Surrogate-model predictions for real and hypothetical materials.

ML-r2SCAN+rVV10 run on K3NaZr2Te6 [Cm], (001) surface finished: VBM depth below vacuum = 2.5 eV
ML-r²SCAN run on ZnSnP2 [Pca21], (120) surface finished: VBM depth below vacuum = 5.3 eV
ML-r2SCAN+U run on monoclinic HgSr₂O₂I₂ [C2/m], (201̄) surface plane finished: VBM depth below vacuum = 6.1 eV
ML-r2SCAN+rVV10 run on Cu6SiGeTe3Se3 [P21/c], (010) surface finished: VBM depth below vacuum = 4.9 eV
ML-r2SCAN+rVV10 run on orthorhombic ScTeBr [Pmmn], (001) surface plane finished: VBM depth below vacuum = 5.7 eV
ML-r2SCAN+rVV10 run on trigonal Mo₂Sc₃Ir₃Se₁₀S₃ [P312], (21̄1̄2) surface plane finished: VBM depth below vacuum = 5.1 eV
ML-r²SCAN run on Cu2ZnO4 [I41/amd], (101) surface finished: VBM depth below vacuum = 6.1 eV
ML-r²SCAN run on triclinic Al₁₂Zr₃B₄N₁₆O₆ [P1̄], (100) surface plane finished: VBM depth below vacuum = 5.7 eV
ML-r²SCAN run on delafossite CuNdO₂, (0001) surface plane (remark: 4f levels left out) finished: VBM depth below vacuum = 4.6 eV
ML-r²SCAN run on Y3VO6 [Cmc21], (110) surface finished: VBM depth below vacuum = 2.5 eV
ML-r²SCAN run on orthorhombic TaAgFr₂S₄ [Fddd], (012) surface plane finished: VBM depth below vacuum = 4.6 eV
ML-r²SCAN run on Na2PO2N [Cmc21], (010) surface finished: VBM depth below vacuum = 3.8 eV